Machine-learning estimates, not calculations

Pm-3m MgPd(110) on Pnnm RuSb2(110) by ML-predicted r²SCAN+rVV10 (remark: this method failed a lab check: work of separation) => work of separation (WoS) 1.86 J/m²
Mg(0001) in contact with RuO₂(101) (rutile structure) by ML-predicted r²SCAN+rVV10 (remark: this method has passed no lab check, and failed one on pairs that react) => interfacial cleavage energy 3.17 J/m²
cubic ScAl₃(111) grown on hexagonal Pt₂B(0001) by ML-predicted r²SCAN+rVV10 => work of separation (WoS) 4.39 J/m²
cubic PrH₂(110) grown on orthorhombic BaSiO₃(001) by ML-predicted r²SCAN+rVV10 (remark: this method failed a lab check: work of separation) => work of separation (WoS) 0.84 J/m²
P3121 Te(10-10) on P42/mnm MgF2(100) by ML-predicted r²SCAN+rVV10 => work of separation (WoS) 0.27 J/m²
cubic Ta(111) grown on hexagonal Ru(101̄1) by ML-predicted r²SCAN+rVV10 => work of separation (WoS) 5.49 J/m²
cubic ZnAl₂S₄(100) grown on tetragonal Y₂Ge₂O₇(001) by ML-predicted r²SCAN+rVV10 => work of separation (WoS) 1.62 J/m²
orthorhombic YSi(010) grown on rhombohedral RbSmO₂(101̄1) by ML-predicted r²SCAN+rVV10 (remark: this method failed a lab check: work of separation) => work of separation (WoS) 0.83 J/m²
tetragonal TiAl₃(001) grown on orthorhombic Pd₂B(101) by ML-predicted r²SCAN+rVV10 => work of separation (WoS) 3.67 J/m²
orthorhombic ZrGe(010) grown on tetragonal BaMoO₄(101) by ML-predicted r²SCAN+rVV10 (remark: this method failed a lab check: work of separation) => work of separation (WoS) 1.08 J/m²
cubic NdB₆(111) grown on cubic Ca(111) by ML-predicted r²SCAN+rVV10 => work of separation (WoS) 1.5 J/m²
P63/mcm Ti5Si3(0001) on P-3m1 MgBr2(0001) by ML-predicted r²SCAN+rVV10 (remark: this method failed a lab check: work of separation) => work of separation (WoS) 0.54 J/m²
hexagonal MoN(112̄0) grown on cubic SrHg(111) by ML-predicted r²SCAN+rVV10 => work of separation (WoS) 2.19 J/m²
Fm-3m NiSi2(111) on Fd-3m LuRh2(111) by ML-predicted r²SCAN+rVV10 => work of separation (WoS) 3.96 J/m²
tetragonal CuAlTe₂(001) grown on cubic RbMnF₃(100) by ML-predicted r²SCAN+rVV10 => work of separation (WoS) 0.46 J/m²
Al₃Sc(111) in contact with Pd-terminated PdCoO₂(0001) (delafossite structure) by ML-predicted r²SCAN+rVV10 (remark: this method has passed no lab check, and failed one on pairs that react) => interfacial cleavage energy 5.17 J/m²
P42/mnm CrO2(101) on P-3m1 CaI2(0001) by ML-predicted r²SCAN+rVV10 (remark: this method failed a lab check: work of separation) => work of separation (WoS) 0.29 J/m²
orthorhombic Cu₂MgSiS₄(010) grown on hexagonal AcCl₃(101̄0) by ML-predicted r²SCAN+rVV10 => work of separation (WoS) 0.27 J/m²
hexagonal Ti₂AlN(0001) grown on cubic Rb₃AuO(110) by ML-predicted r²SCAN+rVV10 (remark: this method failed a lab check: work of separation) => work of separation (WoS) 1.05 J/m²
P63/mmc Na3As(0001) on P-3m1 MgAl2C2(0001) by ML-predicted r²SCAN+rVV10 => work of separation (WoS) 0.56 J/m²
tetragonal Rb₂HgO₂(001) grown on trigonal La₂O₃(0001) by ML-predicted r²SCAN+rVV10 => work of separation (WoS) 0.22 J/m²
Os(0001) on B-ended ZrB2(0001) (aluminium diboride structure) by ML-predicted r²SCAN+rVV10 (remark: this method has passed no lab check, and failed one on pairs that react) => interfacial cleavage energy 5.43 J/m²
tetragonal Ta₂Ni(211) grown on tetragonal LaCuOSe(100) by ML-predicted r²SCAN+rVV10 (remark: this method failed a lab check: work of separation) => work of separation (WoS) 2.44 J/m²
tetragonal In(110) grown on cubic SiC₂N₄(100) by ML-predicted r²SCAN+rVV10 (remark: this method failed a lab check: work of separation) => work of separation (WoS) 0.66 J/m²
tetragonal Zr₃Te(110) grown on cubic SrMg(110) by ML-predicted r²SCAN+rVV10 => work of separation (WoS) 1.93 J/m²
K(110) in contact with MoSi₂(101) (molybdenum disilicide structure) by ML-predicted r²SCAN+rVV10 (remark: this method has passed no lab check, and failed one on pairs that react) => interfacial cleavage energy 1.19 J/m²
cubic Au(100) grown on tetragonal Zr₂Ni(211) by ML-predicted r²SCAN+rVV10 => work of separation (WoS) 4.09 J/m²
Fm-3m Ni(111) on P-4m2 InGaSb2(001) [zincblende (100)] by ML-predicted r²SCAN+rVV10 (remark: this method failed a lab check: work of separation) => work of separation (WoS) 2.19 J/m²
orthorhombic Cu₃Sn(100) grown on rhombohedral Ti₅Al₂C₃(0001) by ML-predicted r²SCAN+rVV10 => work of separation (WoS) 3.63 J/m²
Li(110) on Sc-ended ScB2(11−21) (aluminium diboride structure) by ML-predicted r²SCAN+rVV10 (remark: this method has passed no lab check, and failed one on pairs that react) => interfacial cleavage energy 1.51 J/m²
tetragonal Mo₅Si₃(100) grown on hexagonal AlN(101̄0) by ML-predicted r²SCAN+rVV10 (remark: this method failed a lab check: work of separation) => work of separation (WoS) 2.55 J/m²
cubic LiGa(100) grown on hexagonal Y₅Ge₃(101̄0) by ML-predicted r²SCAN+rVV10 => work of separation (WoS) 1.8 J/m²